Estimates, from a fitted model

For each compound: ML-estimated volume modulus [GPa]; ML-estimated highest phonon frequency [cm^-1]; ML-estimated formation enthalpy [eV per atom]; ML-estimated melting temperature T_m [kelvins]; ML-estimated mean atomic volume [Å³/atom]
Co2Dy2O7Sr: 159, 680, -2.72, 1927, 11.59
NaBi13: 37.4, 120, -0.03, 528, 32.8
Cs5CoBr7: 13.2, 160, -1.75, 799, 39.9
NdTa2Ru2: 149, 250, -0.33, 2002, 18.82
TaCoO4: 199, 880, -2.32, 2003, 10.87
Sr4CeCr2Si3O15: 121, 970, -3.24, 2038, 13.04
Mg0.42Fe2.58Se4: 53, 300, -0.47, 1148, 19.54
orthorhombic Rh0.61Cr0.39Te2 (#31): 59, 240, -0.36, 1243, 23.9